Estimates, from a fitted model

Columns: ML-estimated modulus of elasticity [gigapascals]; ML-estimated formation enthalpy [eV atom⁻¹]; ML-estimated bulk modulus B [GPa]
Al8Mn4Ho 184 -0.33 105